Estimates, from a fitted model

For each compound: ML-estimated enthalpy of formation [eV/atom]; ML-estimated average atomic volume [Å³ per atom]
plutonium tetraiodide: -1.2, 40.3
Np<sub>2</sub>Rb<sub>4</sub>S<sub>7</sub>: -1.6, 30.1
U<sub>2</sub>Nb<sub>2</sub>O<sub>11</sub>: -3.0, 15.09
FeBeUS<sub>5</sub>: -1.2, 20.1
protactinium tetraiodide: -1.1, 40.0
U<sub>3</sub>Cs<sub>2</sub>O<sub>10</sub>: -3.1, 18.65
RbPaV3Br3O9: -2.5, 19.49
Th<sub>5</sub>Ge<sub>3</sub> (P6<sub>3</sub>/mcm, #193): -0.78, 27.1
NpLi<sub>4</sub>Si<sub>5</sub> (I4/m, #87): -0.32, 16.59